Estimated by a model fitted to DFT

Compound & Functional & Remark & Work of separation per unit area [J m-2] \\
\hline
P42/mnm MnF2(100) on F-43m ThNiSn(110) & ML-r2SCAN+rVV10 & - & 1.55 \\
TiGa₃(001) on TmMg(100) & ML-r2SCAN+rVV10 & - & 3.22 \\
InVO₄(001) on CuPN₂(110) & ML-r2SCAN+rVV10 & - & 2.19 \\
Ba₂Bi₂O₅(100) on InS(100) & ML-r2SCAN+rVV10 & - & 0.42 \\
hexagonal Co(101̄1) on Cs₂P₃(001) & ML-r2SCAN+rVV10 & this method failed a lab check: work of separation & 0.38 \\
Fm-3m Al(100) on P42/mnm MgSb2O6(001) & ML-r2SCAN+rVV10 & this method failed a lab check: work of separation & 4.61 \\
R-3c LaCuO3(01-12) on Ia-3d Y3Al5O12(100) & ML-r2SCAN+rVV10 & this method failed a lab check: work of separation & 1.52 \\
Cr₃C₂(001) on KCuO₂(010) & ML-r2SCAN+rVV10 & this method failed a lab check: work of separation & 0.6 \\